README: all listed values are machine-learned estimates of what the stated method would give and should not be cited as calculations or measurements. Some random noise has been added.

Within the estimated r2SCAN approximation, the segregation energy (best interface site versus semiconductor bulk, negative values favour pile-up) for interstitial B placed at the HfRh (relaxed from COD 1522742)-on-Si(111) interface (remark: an idealized interface) takes the value -2.1 eV.
The film-substrate work of separation (including relaxation, with the impurity remaining on the surface where it is more stable) for TaN(001) (rock salt structure) covered first with H at 6.2 atoms per nm² and then with Sn(100) (remark: this method has passed no lab check, and failed one on pairs that react), according to estimated r2SCAN+rVV10, is 1.0 J/m².
Entry for Se occupying one Si site at the interface of SiGe(001) with an overlayer of V (remark: an idealized interface): estimated r2SCAN best-site segregation energy (interface minus semiconductor interior) = -3.13 eV.
Estimated r2SCAN+rVV10 relaxed film-substrate work of separation for HfO2(001) (baddeleyite structure) covered first with a sheet density of 1.1e15 F atoms per cm² and then with Cd(0001) (remark: this method failed a lab check: a work of adhesion's change between two substrates): 1.71 J/m².
With estimated HSE06, the binding energy for a defect pair in rutile TiO2 with one Sc atom in an interstitial position next to one Fe atom in place of a host Ti atom (remark: all defects neutral) is about 3.6 eV.
We consider LiTaO3(10-10) (lithium niobate structure) coated with Rh(111), with 0.42 ML of F at the boundary (remark: this method failed a lab check: a work of adhesion's change between two substrates), for which the estimated r2SCAN+rVV10 relaxed work of separation (cost per unit area of detaching the film, with the impurity on the more favourable face) is 2.0 J/m².
With exchange and correlation described by estimated r2SCAN, the relaxed work of separation for rutile-type SnO2(101) covered first with O at an areal density of 3.1 nm^-2 and then with Ag(001) (remark: not checked against measurements) is 1.30 J/m2.
In the case of an extra Na atom between lattice sites and interstitial Cr side by side in cuprite Cu2O, the pair binding strength (energy by which the neutral pair lies below its separate neutral constituents) from estimated HSE06 is 2.1 eV.
The short answer is that the estimated HSE06 pairing energy (isolated neutral defects minus neutral pair, positive if bound) for a single Sc atom replacing Zn and the Na interstitial side by side in zinc-blende ZnTe is 0.4 eV.
